These calculated values have been blurred a little, so none is exact

{"compound": "bixbyite In2O3", "system": "nearest-neighbour configuration of substitutional Al on the In site and Mg occupying one In site", "method": "approximate HSE06", "transition level above valence band (0/-1) [eV]": 1.3}
{"compound": "zinc-blende GaAs", "system": "Sn-on-Ga substitution paired with the Cu-on-Ga substitution at nearest-neighbour distance", "method": "approximate HSE06", "remark": "at or just beyond a band edge in HSE06", "location of ε(+1/0) above the valence band edge [eV]": -0.11}
{"compound": "bulk 2H-MoS2", "system": "vacant Mo site next to F substituting for S", "method": "approximate HSE06", "position of the 0/-1 level above the VBM [eV]": 0.3}
{"compound": "monoclinic HfO2", "system": "Zr at a Hf site paired with a V_O vacancy", "method": "approximate HSE06", "E(+2/+1) − E_VBM [eV]": 3.4}
{"compound": "cubic BN", "system": "vacancy on the boron site beside sulfur in place of one nitrogen atom", "method": "approximate HSE06", "remark": "S_N–v_B(0) has rearranged away from the named sites", "ε(0/-1) − E_V [eV]": 3.08}
{"compound": "monoclinic ZrO2", "system": "Cl_O-Ta_Zr complex", "method": "approximate HSE06", "ε(+4/+2) − E_V [eV]": 0.39}
{"compound": "zircon, ZrSiO4", "system": "interstitial H next to interstitial H", "method": "approximate HSE06", "transition level above valence band (0/-2) [eV]": 5.55}
{"compound": "rutile GeO2", "space_group": "P42/mnm", "system": "substitutional Si on the Ge site immediately neighbouring the V_Ge defect", "method": "approximate HSE06", "remark": "the host may rearrange around Si_Ge–v_Ge(0); Si_Ge–v_Ge can rearrange into a lower defect", "0/-2 level, VBM-referenced [eV]": 1.78}